Machine-learning estimates, not calculations

compound  functional  remark  work of separation W_sep [J m⁻²]
I4/mmm In(101) on Pm-3m ScAl3(100)  surrogate r²SCAN+rVV10  -  1.63
Fe(110) (Im-3m) deposited on Bi2O2Se(101) (I4/mmm)  surrogate r²SCAN+rVV10  this method failed a lab check: work of separation  1.63
Ti2O(01-11) (P-3m1) deposited on LuRh2(110) (Fd-3m)  surrogate r²SCAN+rVV10  -  3.7
Ru5Si3(010) (Pbam) deposited on Ga2Se3(010) (Cc)  surrogate r²SCAN+rVV10  this method failed a lab check: work of separation  2.28